# A fitted model's guesses for real and hypothetical materials (not first-principles results)

crystal & space group & system & functional & remark & result \\
\hline
K6Na14ZnMg18 & Pm-3 & - & ML-r²SCAN & - & bulk modulus B$_{0}$ 14.6 GPa \\
LuPt$_{2}$Mg(10-13) surface & P6$_{3}$/mmc, no. 194 & - & ML-r²SCAN & - & γ$_{surf}$ 1.39 J/m² \\
H$_{5}$Sb$_{3}$O$_{10}$(01-1) surface & P-1, no. 2 & from the bulk band edges & ML-r2SCAN+rVV10 & - & VBM depth below vacuum 7.82 eV \\
amorphous Na$_{2}$O-TiO$_{2}$ (40.8 mol% Na$_{2}$O, balance TiO$_{2}$) & - & - & ML-r2SCAN+rVV10 & a learned potential made the glass & density ρ 3.15 g/cm3 \\
amorphous BaO on 4H-SiC & - & - & ML-r2SCAN with hybrid band edges & a learned potential made the glass; this method failed a lab check & electron barrier height -0.56 eV \\
La3Ir3Ru & P4/nmm & - & ML-r²SCAN & - & formation energy from the elements -0.57 eV atom⁻¹ \\
PbHf$_{x}$Ti$_{1-x}$O$_{3}$ (x = 0.25)/bismuth scandate, pseudomorphic on Ba$_{0.5}$Sr$_{0.5}$Zr$_{0.25}$Hf$_{0.75}$O$_{3}$(001) & - & - & an ML model of a dielectric-dependent hybrid + SOC & this method failed a lab check & barrier height for holes going from the first layer to the second layer 0.24 eV \\
amorphous Li53Zr47 oxynitride with 20% N & - & - & ML-r2SCAN+rVV10 & a learned potential made the glass & ΔE$_{form}$ -2.74 eV atom⁻¹ \\
LaAgRhAuO$_{4}$ & P1, no. 1 & - & ML-TASK & - & predicted band gap 0.97 eV \\
Rb$_{4}$GaRuO$_{6}$ & Amm2, no. 38 & - & ML-r2SCAN+U & - & formation energy from the elements -1.64 eV atom⁻¹ \\
Ca$_{5}$H$_{6}$N$_{2}$NiO$_{6}$ & P-1, no. 2 & - & ML-r2SCAN+U+rVV10 & - & hole eff. mass 10.5 m0 \\
interface between LaZn$_{4}$ and β-Ga$_{2}$O$_{3}$(001) & - & - & ML-r2SCAN with HSE06 band edges & this method failed a lab check & Schottky barrier height for electrons 0.01 eV \\